Estimated by a model fitted to DFT

estimated HSE06 predicts that substitutional Sn on the Si sublattice beside Mg in place of one Si atom in 4H-SiC (P63mc) (remark: shallow levels aren't counted) has a 0/-1 ionization level above the VBM of 0.71 eV.

surrogate HSE06 predicts that a nearest-neighbor pair of substitutional W on the Hf sublattice and P on the Hf site in monoclinic HfO2 (remark: shallow levels aren't counted) has an energy of the +2/+1 transition above the valence band top of 3.56 eV.